Estimates from a network trained on simulations for real and hypothetical materials.

Si(100) contacted by Hf5Si3, with interfacial Mg by ML-r2SCAN with HSE06 band edges (remark: this method failed a lab check) -> n-type Schottky barrier height 0.30 eV